Estimates, from a fitted model

For each compound: ML-estimated optical dielectric constant; ML-estimated coefficient of thermal conductivity [W/(m K)]; ML-estimated volume per atom [Å³]
Al1.9Ga0.1O3 (space group No. 167): 3.07 17 8.57
Cd0.2Co0.8F2: 2.26 2.6 12.09
Ca3Ti2O7: 4.73 2.5 11.87
Mg0.6Nb1.4Pb1.83O6.39: 5.6 1.2 13.46
Fe0.42Ge1.92Sn0.08S4: 6.8 1.8 22.4
EuBr2: 3.29 1.0 31.8
Y2Tl3In3P2Se14: 7.4 0.46 27.4
ZrFe4Se12: 14.2 1.8 20.3
CsCl0.85Br0.15: 2.63 0.70 36.5
B2PtSe4: 9.3 7.2 18.83
SI4: 7.2 0.8 39.7
Al0.7In0.3N: 4.68 20 11.74
LiNbS3: 9.9 1.7 18.86
K0.85Rb0.15Br: 2.33 2.0 37.1
NiSb2Se4: 15.8 1.0 23.9
AsCeNa2O5S3: 3.44 1.5 17.29